# Approximate values from a learned model (not first-principles results)

[ML-r2SCAN] Ga3CuPt3 (C2/m): interband part of Im ε(ω) at a photon energy of 3 eV = 11.1
[ML-r2SCAN] Ga4Zn2Ag5 (C2/m): interband part of Im ε(ω) at a photon energy of 3 eV = 9.5
[ML-r2SCAN] InRhTb4 (F-43m): interband part of Im ε(ω) at a photon energy of 3 eV = 13.5
[ML-r2SCAN] Pd6YZr (C2/m): interband part of Im ε(ω) at a photon energy of 3 eV = 18.2
[ML-r2SCAN] Pd2GaZn4Ca2Li (Pm-3m): interband part of Im ε(ω) at a photon energy of 3 eV = 7.53
[ML-r²SCAN+rVV10] ordered La4C2Br2.5Cl2.5 (Immm): interband part of Im ε(ω) at a photon energy of 3 eV = 3.16
[ML-r2SCAN] Sr3Ca3Al6Ga6Fe2 (P63/mmc): interband part of Im ε(ω) at a photon energy of 3 eV = 14.1
[ML-r2SCAN] AuPd14Sc (P4/mmm): interband part of Im ε(ω) at a photon energy of 3 eV = 11.4